Learned estimates of DFT results (not simulated directly):

crystal, symmetry, system, theory, remark, E_form at the VBM (q = +1) [eV]
YPdBi, F4̄3m, "H at an interstitial site (Hᵢ), in the growth that favours it most", ML-r2SCAN with HSE06 band edges, further charges may be stable, 1.76
CdZnSe2, I-42d, "Ni on Zn's site, in the growth that favours it most", ML-r2SCAN+rVV10 with HSE06 band edges, further charges may be stable, 0.24
Cs₂NaErBr₆, P2₁/c, "Br vacancy defect (Vac_Br), in the growth that favours it most", ML-r2SCAN+rVV10 with HSE06 band edges, further charges may be stable, -2.96
Cd₄Tl₆MoO₁₆, I4̄3m, "Tl on the Cd site (Tl_Cd), in the growth that favours it most", ML-r2SCAN with HSE06 band edges, further charges may be stable, -1.75
Tb3ScO6, Ia-3, "Tb vacancy, in the growth that favours it most", ML-r2SCAN with HSE06 band edges, further charges may be stable, 4.92
Y₂SiO₅, C2/c, "H at an interstitial site (Hᵢ), in the growth that favours it most", ML-r2SCAN with HSE06 band edges, further charges may be stable, -2.14
Ba₂MgMoO₆, I4/m, "Ba on the Mg site (Ba_Mg), in the growth that favours it most", ML-r2SCAN with HSE06 band edges, further charges may be stable, 2.56
ordered Mg₀.₅Zn₀.₅O, R3̄m, "Al incorporated on the Zn sublattice (Al_Zn), in the growth that favours it most", ML-r2SCAN with HSE06 band edges, further charges may be stable, -2.64
Ba₃Te₂O₉, P6₃/mmc, "La incorporated on the Ba sublattice (La_Ba), in the growth that favours it most", ML-r2SCAN with HSE06 band edges, further charges may be stable, -1.89
ordered Ga₀.₇₅Al₀.₂₅Sb, P4̄3m, "Fe incorporated on the Ga sublattice (Fe_Ga), in the growth that favours it most", ML-r2SCAN+rVV10 with HSE06 band edges, further charges may be stable, 2.00
BaSr₂F₆, I4/mmm, "Fe incorporated on the Sr sublattice (Fe_Sr), in the growth that favours it most", ML-r2SCAN with HSE06 band edges, further charges may be stable, -3.05
ordered Ga0.2Al0.8P, Imm2, "thulium incorporated on the gallium sublattice, growth conditions giving the lowest defect formation energy", ML-r2SCAN with HSE06 band edges, further charges may be stable, 2.10
Ag₂HgSiS₄, I4̄2m, "P incorporated on the Si sublattice (P_Si), in the growth that favours it most", ML-r2SCAN with HSE06 band edges, further charges may be stable, -0.53
Sr3Ga3SbSi2O14, P321, "Te on Sb's site, in the growth that favours it most", ML-r2SCAN with HSE06 band edges, further charges may be stable, -2.89
CsSc₃Te₅, P2₁, "Ba incorporated on the Cs sublattice (Ba_Cs), in the growth that favours it most", ML-r2SCAN+rVV10 with HSE06 band edges, further charges may be stable, -0.36
Mg8B5N10Cl, Imma, "Cl vacancy, in the growth that favours it most", ML-r2SCAN with HSE06 band edges, further charges may be stable, -1.54